- monoclinic cesium rubidium indium iodide CsRb2In3I6 (P2_1/m): ML-r2SCAN+rVV10 predicted lowest direct energy gap with spin–orbit effects 2.5 eV
- orthorhombic SbAsPCl13 (Cmc2_1): ML-r2SCAN+rVV10 predicted lowest direct energy gap with spin–orbit effects 2.4 eV
- orthorhombic Bi(TeO3)Cl (Pnma): ML-HSE06 predicted lowest direct energy gap with spin–orbit effects 4.1 eV
- CuMg2GaSe4 (I-4): ML-r²SCAN predicted lowest direct energy gap with spin–orbit effects 1.3 eV
- monoclinic GeH2F2 (C2/m): ML-HSE06 predicted lowest direct energy gap with spin–orbit effects 5.9 eV
- hexagonal Y2Si3O9 (P6_3/mcm): ML-HSE06 predicted lowest direct energy gap with spin–orbit effects 6.5 eV
- Sr(PF6)2 (P1): ML-HSE06 predicted lowest direct energy gap with spin–orbit effects 9.1 eV
- tetragonal Sr4Ca3In2Ag6As8 (P-42c): ML-r²SCAN predicted lowest direct energy gap with spin–orbit effects 0.3 eV